Rough figures, taken from calculations and perturbed at random

alpha-quartz silicon(IV) oxide in P3_221, vacancy-Ge pair (VO–GeSi) | approximate HSE06 (remark: the host may rearrange around Ge_Si–v_O(-2)) | transition level above valence band (-1/-2) 6.93 eV
Co in P63/mmc, Cu migration by the vacancy mechanism, hcp, on Co's site, paired with a vacancy of Co | approximate r2SCAN | migration barrier (in all three dimensions) 0.41 eV
h-boron nitride, O-Al pair (ON–AlB) | approximate HSE06 | binding energy (positive if they attract) (Al_B(0) + O_N(+1) → Al_B–O_N(+1)) 1.21 eV
4H-SiC in P63mc, Si on C's site next to Ti on Si's site | approximate HSE06 | transition level above valence band (+3/+1) 0.37 eV
cubic scandium sesquioxide in Ia-3, vacancy-Si pair (VO–SiSc) | approximate HSE06 | binding energy (positive if they attract) (Si_Sc(+1) + v_O(0) → Si_Sc–v_O(+1)) 0.35 eV
monoclinic ordered Hf0.5Zr0.5O2 in Pc, vacancy-Mg pair (VO–MgHf), ordered alloy structure | approximate HSE06 | binding energy (positive if they attract) (Mg_Hf(-2) + v_O(+1) → Mg_Hf–v_O(-1)) 0.67 eV
wurtzite gallium mononitride in P6_3mc, vacancy-Mg pair (VN–MgGa) | approximate HSE06 | binding energy (positive if they attract) (Mg_Ga(-1) + v_N(+1) → Mg_Ga–v_N(0)) 0.81 eV
wurtzite aluminium nitride, Ti-Hf pair (TiAl–HfAl) | approximate HSE06 | binding energy (positive if they attract) (between neutral defects) 1.37 eV
AlAs in F-43m, Br migration by the interstitial mechanism, zinc-blende, charge +1 | approximate HSE06 | migration barrier (in all three dimensions) 1.47 eV
wurtzite ZnO in P63mc, Ga on Zn's site next to a vacancy of Zn | approximate HSE06 | transition level above valence band (0/-1) 0.33 eV
alpha-quartz germanium(IV) oxide in P3_121, H-H pair (H_i–H_i) | approximate HSE06 | binding energy (positive if they attract) (H_i(+1) + H_i(+1) → H_i–H_i(+2)) -0.74 eV
cubic magnesium monoxide in Fm-3m, diffusion of interstitial Sb, rock-salt, 1- charge state | approximate HSE06 | migration barrier (in all three dimensions) 0.48 eV
diamond cubic elemental silicon, Ge-Au pair (GeSi–AuSi) | approximate HSE06 (remark: at or just beyond a band edge in HSE06) | transition level above valence band (+2/+1) 0.21 eV
zinc-blende InP in F-43m, P on In's site next to Sn on In's site | approximate HSE06 | binding energy (positive if they attract) (between neutral defects) 0.14 eV
CuAu-I ordered InGaAs2 in P-4m2, Si on In's site next to a vacancy of Ga, an ordered alloy | approximate HSE06 (remark: Si_In–v_Ga can rearrange into a lower defect) | transition level above valence band (-1/-2) 0.28 eV
hexagonal tantalum(III) nitride in P-6m2, diffusion of interstitial F, WC-type | approximate r2SCAN (remark: In r2SCAN a form with the displaced host atom further from the guest, or the host further rearranged, lies up to 1.2 eV below the lowest compact form) | migration barrier (along [0 0 1]) 3.8 eV